Output of a DFT surrogate

Calculations on orthorhombic HfVCuGeO7 in Pnma, #62 with ML-r2SCAN+U yield a volume of 11.2 Å³ per atom.